Estimates, from a fitted model

# ML-estimated band gap E_g [eV]; ML-estimated energy of formation [eV per atom]; ML-estimated melting point [K]; ML-estimated characteristic Debye temperature [kelvin]; ML-estimated bulk modulus [GPa]
PBiSe₂O₈ 3.85, -1.45, 927, 290, 44.3
KZn2BiCl2S3 2.39, -1.09, 926, 214, 28.7
SrP₆ 1.70, -0.43, 1030, 293, 32.6
InK₀.₈₇Rb₀.₁₃S₂ 3.10, -1.14, 1198, 218, 27.7
NaGeAs 0.89, -0.35, 911, 282, 38.1
LiN₂.₉₇S₀.₀₃ 4.10, 0.05, 509, 380, 20.3
HgKCO₃F 4.12, -1.65, 889, 237, 53
Sn₃Al₄ (Fd3̄m, cubic) 0.54, 0.02, 679, 289, 56
Hf₀.₂Ti₀.₈Se₂ 0.09, -1.25, 1394, 224, 40.0
Gd₂O₅S₁.₉Se₀.₁Ti₂ (I4/mmm, tetragonal) 1.76, -3.14, 1913, 396, 123
Cu₂Zn₀.₈₄Mg₀.₁₆SnS₄ 1.50, -0.62, 1258, 308, 71
BaRuBrO2 1.33, -1.94, 1358, 224, 56
Cd₁.₈Mg₀.₂Os₂O₇ 0.18, -1.30, 1536, 414, 178
aluminum monoselenide 2.32, -0.98, 1375, 243, 30.1
silver tellurate (Fddd, orthorhombic) 2.10, -0.75, 970, 210, 79
LaNa₃Se₄ 1.74, -1.45, 1199, 222, 31.4
Sc₀.₅Al₀.₅N (P6₃mc, hexagonal) 4.00, -1.81, 2430, 733, 164
GeSnCuO₅ 3.01, -1.64, 1578, 443, 118
YbAsS4 1.91, -0.92, 1104, 232, 33.7
Ba₀.₆₀₆Sr₀.₄₀₄AgSb 0.68, -0.79, 1342, 218, 42.7
NaAgTe 1.21, -0.60, 1060, 172, 32.5
V₁.₈₈Cr₀.₁₂Tl₄S₁₁ (P1̄, triclinic) 1.42, -0.49, 820, 162, 23.4
CaDyCsTe₃ 2.21, -1.65, 1570, 159, 23.8
K2In2H5NO9 3.83, -1.31, 806, 309, 35.0
PbMo₀.₇₇W₀.₂₃O₄ (I4₁/a, tetragonal) 3.52, -1.83, 1297, 236, 63
H₄AuC₂S₂N₂.₉₂O₀.₀₈ 2.73, 0.07, 440, 187, 11.2
AlBaO₂ 4.05, -3.08, 1817, 347, 90
B₀.₅₃Ga₀.₃₇Al₀.₀₂In₀.₀₈As (F4̄3m, cubic) 1.53, -0.13, 1306, 420, 100
K0.8Na0.2ZnF3 7.43, -2.86, 1073, 420, 71
Dy4Au2O9 2.37, -2.74, 1995, 342, 150
BiV₂LaO₈ 2.62, -2.55, 1465, 325, 100
Tl4CaI6 2.93, -0.92, 705, 105, 15.9